Surrogate-model predictions

[estimated HSE06] In0.5Ga0.5As, with In and Ga in alternate (001) planes (the real alloy is mostly random), Ba-on-Ga substitution directly beside a single Ca atom replacing In: reaction energy gain for Ba_Ga(+1) + Ca_In(-1) + h⁺ → Ba_Ga–Ca_In(+1) = 0.43 eV
[ML-predicted HSE06] HfO2 in Pca21, Ag on Hf's site next to interstitial H: binding energy of the pair in charge state -2 = 1.25 eV
[estimated HSE06] wurtzite GaN, vacancy left by a missing N atom next to S occupying one N site (remark: shallow levels aren't counted): thermodynamic charge transition level (+1/0) from the valence band = 2.57 eV
[estimated HSE06] Si2N2O in Cmc21, C on O's site next to Y on Si's site: charge-conserving binding energy for C_O(+1) + Y_Si(+1) + h⁺ → C_O–Y_Si(+3) = 2.98 eV
[ML-HSE06] β-Si3N4, one Fe atom in an interstitial position as a nearest neighbour of one Ta atom in place of a host Si atom: energy gain upon Ta_Si(-1) + Fe_i(-2) → Ta_Si–Fe_i(-3) = 1.24 eV
[estimated HSE06] zircon, ZrSiO4, Ge on the Si site next to Sc replacing a Zr atom: binding energy (positive if they attract) (Ge_Si(+1) + Sc_Zr(0) → Ge_Si–Sc_Zr(+1)) = 0.16 eV
[ML-HSE06] Sc2O3, +4 state of Ge in interstitial configuration, bixbyite: migration barrier = 2.24 eV
[ML-estimated HSE06] SrTiO3 in I4/mcm, interstitial F in the +1 charge state, tetragonal: migration energy = 2.33 eV
[estimated r2SCAN] ZnTe in F-43m, As hopping via vacancies, zinc-blende, on Zn's site, paired with a vacancy of Zn, charge +1: migration barrier = 1.92 eV
[surrogate HSE06] MgO in Fm-3m, Cl on O's site next to I on O's site: Fermi-level-dependent binding energy at the valence band's top = -0.61 eV
[estimated HSE06] zinc-blende InP, Fe_In-Ni_i complex (remark: shallow levels aren't counted): energy of the +1/0 transition below the conduction band bottom = 0.7 eV
[ML-estimated HSE06] 4H-SiC, nearest-neighbor pair of a Fe atom at an interstitial site and substitutional Cl on the C sublattice (remark: shallow levels aren't counted): thermodynamic +2/+1 level above the valence band = 1.9 eV
[estimated HSE06] monoclinic ZrO2, first-neighbour pair formed by the Zr vacancy and Sr substituting for Zr: binding energy of the neutral pair = 1.67 eV
[ML-predicted HSE06] bulk hexagonal BN, one Li atom in place of a host B atom and Se substituting for N side by side (remark: shallow levels aren't counted): thermodynamic +2/+1 level above the valence band = 0 eV
[estimated HSE06] GaSb in F-43m, vacancy-mediated Ta diffusion, zinc-blende, on Ga's site, paired with a vacancy of Ga, charge -1: migration energy = 1.96 eV
[ML-HSE06] alpha-quartz SiO2 in P3221, Be_Si substitution paired with fluorine at an oxygen site (remark: shallow levels aren't counted): transition level above valence band (0/-1) = 1.52 eV
[ML-predicted HSE06] α-Al2O3, complex of iron at an aluminum site and an Y_Al substitution (remark: shallow levels aren't counted): charge transition level (-1/-2) below the conduction band minimum = 0.76 eV
[ML-predicted HSE06] 2H-WS2, Mg on W's site next to interstitial Cr (remark: shallow levels aren't counted): transition level above valence band (0/-1) = 0.5 eV
[surrogate HSE06] 2H-MoS2, nearest-neighbor pair of a Na_Mo substitution and gallium on the molybdenum site: energy released by the reaction Ga_Mo(-2) + Na_Mo(-1) → Ga_Mo–Na_Mo(-3) = 0.35 eV
[surrogate HSE06] InGaZnO4 in P2/m, nearest-neighbor pair of substitutional Ti on the In sublattice and Ge at a Ga site, an ordered alloy: binding energy (positive if they attract) (between neutral defects) = -0.27 eV
[ML-predicted HSE06] zinc-blende GaAs, complex of Cd substituting for Ga and Cu substituting for Ga: complex binding energy, Cd_Ga(-1) + Cu_Ga(-2) → Cd_Ga–Cu_Ga(-3) = -0.56 eV
[estimated r2SCAN] BAs, mobile interstitial Sb [-1], zinc-blende: migration barrier = 1.49 eV
[surrogate HSE06] HfZrO4 in Pc, vacancy of Zr next to interstitial Cu, an ordered alloy (remark: shallow levels aren't counted): +2/+1 level relative to the VBM = 0.88 eV
[estimated HSE06] zinc-blende GaP, nearest-neighbor pair of a Zn_Ga substitution and Mn substituting for Ga: energy released by the reaction Mn_Ga(0) + Zn_Ga(-1) + h⁺ → Mn_Ga–Zn_Ga(0) = 0.23 eV